formula & space group & functional & spectral extent of optical hyperbolicity [eV] \\
\hline
MgHf$_3$Cu$_4$ & R$\bar{3}$m, rhombohedral & ML-DFT (r2SCAN) & 0.00 \\
CaIr$_2$S$_2$ & Fddd, orthorhombic & ML-DFT (r2SCAN) & 0.00 \\
MgZnTe & P$\bar{6}$m2, hexagonal & ML-DFT (r2SCAN) & 0.00 \\
Ti$_3$MgIn$_2$ & P4/mmm, tetragonal & ML-DFT (r2SCAN) & 0.00 \\
K$_2$RhBi$_6$ & P$\bar{3}$m1, trigonal & ML-r²SCAN+rVV10 & 0.00 \\
ScRh2In & Pnma & ML-DFT (r2SCAN) & 0.00 \\
Fe$_2$Zn$_2$Cd & Imma, orthorhombic & ML-DFT (r2SCAN) & 0.00 \\
SrAu$_3$Bi & Cmcm, orthorhombic & ML-DFT (r2SCAN) & 0.00 \\
YMg3Sc6Tl3Zn5 & Pmmn & ML-DFT (r2SCAN) & 0.00 \\
Zr$_3$Ga$_2$In$_3$ & P$\bar{6}$2m, hexagonal & ML-DFT (r2SCAN) & 0.00 \\
NbCrB$_2$ & Amm2, orthorhombic & ML-DFT (r2SCAN) & 0.00 \\
La2Al10ZnO2 & Pmmn & ML-DFT (r2SCAN) & 0.00 \\
DyNbB$_4$ & P6/mmm, hexagonal & ML-DFT (r2SCAN) & 0.00 \\
Ba$_6$Y$_6$CN$_2$O$_7$ & Pnma, orthorhombic & ML-DFT (r2SCAN) & 0.00 \\
Nb$_4$SnC$_2$ & Cmcm, orthorhombic & ML-DFT (r2SCAN) & 0.00 \\
Sc$_2$MgIr$_4$Al$_3$ & P$\bar{4}$m2, tetragonal & ML-DFT (r2SCAN) & 0.00 \\
Ca2Ni3GaGe4 & P-4m2 & ML-DFT (r2SCAN) & 0.00 \\
Sr$_2$Os$_3$RhBi$_4$ & P$\bar{4}$m2, tetragonal & ML-DFT (r2SCAN) & 0.00 \\
Mg$_2$Rh$_4$InAl & P4/mmm, tetragonal & ML-DFT (r2SCAN) & 0.00 \\
Ti4NbC4N & C2/m & ML-DFT (r2SCAN) & 0.00 \\
VInGa3Ru & Cm & ML-DFT (r2SCAN) & 0.00 \\
Ca$_3$Mn$_2$As$_4$ & P$\bar{6}$2m, hexagonal & ML-r²SCAN+rVV10 & 0.10 \\
Rh2AuAl4 & R-3m & ML-DFT (r2SCAN) & 0.00 \\
Sr$_3$Hf$_6$Ga$_2$Au$_{11}$ & C2/m, monoclinic & ML-DFT (r2SCAN) & 0.00 \\
La$_5$Ti$_3$Ni$_3$Ge$_6$ & R$\bar{3}$m, rhombohedral & ML-DFT (r2SCAN) & 0.00 \\
LaMnAl$_6$ & P4/mmm, tetragonal & ML-DFT (r2SCAN) & 0.00 \\
SrMnGa6 & P4/mmm & ML-DFT (r2SCAN) & 0.00 \\
MnTaNb2S6 & Cmc21 & ML-r²SCAN+rVV10 & 0.11 \\
Nd$_{11}$Ni$_4$Al$_9$ & Cmmm, orthorhombic & ML-DFT (r2SCAN) & 0.00 \\
Nb$_4$Ta$_2$C$_5$ & C2/m, monoclinic & ML-DFT (r2SCAN) & 0.00 \\
In$_6$Ga$_2$Cu$_{27}$Ir$_3$ & Pmma, orthorhombic & ML-DFT (r2SCAN) & 0.00 \\
La2ZrRh3 & P4/mmm & ML-DFT (r2SCAN) & 0.00 \\